Surrogate-model predictions

1. monoclinic HfO2, +2 state of Fe(i): ML-r2SCAN rate-limiting migration barrier 3.51 eV
2. bulk 2H-WS2, nearest-neighbor pair of Li at a W site and a Cl_S substitution: surrogate HSE06 binding energy of the complex formed via Cl_S(+1) + Li_W(-2) → Cl_S–Li_W(-1) 2.06 eV
3. ZrO2 in P42/nmc, Mn on interstitial sites [+4], tetragonal: ML-estimated HSE06 migration energy 2.42 eV
4. InGaAs2 in P-4m2, W interstitial in charge state +1, ordered zinc-blende: surrogate r2SCAN hopping barrier for long-range diffusion 0.73 eV
5. SiC in P63mc, vacancy-mediated Sn diffusion, 4H, on C's site, paired with a vacancy of C, charge -1: estimated r2SCAN migration barrier 5.04 eV
6. sphalerite ZnTe, nearest-neighbour pair of Y on the Zn sublattice and the Fe interstitial: surrogate HSE06 binding energy (positive if they attract) (between neutral defects) 0.23 eV
7. cubic Sc2O3 in Ia-3, empty Sc lattice site and the Na_Sc substitutional defect side by side: ML-HSE06 (remark: shallow levels aren't counted) ε(-2/-3) measured down from the conduction band edge 3.41 eV
8. B4 ZnO, 1NN complex of Zr at a site normally held by Zn with one N atom in place of a host O atom: ML-estimated HSE06 defect-pair binding energy for N_O(0) + Zr_Zn(+2) → N_O–Zr_Zn(+2) 0.13 eV